Estimates for ideal, clean interfaces

- FeB-type TiB (001)/face-centered cubic Al (110): ML-estimated r²SCAN+rVV10 ideal work of separation (W_sep) 3.37 J m-2
- CsCl-type YAg (111)/tetragonal Sn (101): ML-estimated r²SCAN+rVV10 ideal work of separation (W_sep) 2.22 J m-2
- I4/mmm TiGa3(001) on Pm-3m PrCd(100): ML-estimated r²SCAN+rVV10 ideal work of separation (W_sep) 2.8 J m-2
- CoAl (110)/NaTaO₃ (001) (orthorhombic perovskite structure): ML-estimated r²SCAN+rVV10 (remark: this method failed a lab check: a work of adhesion's change between two substrates) separation work 1.03 J m-2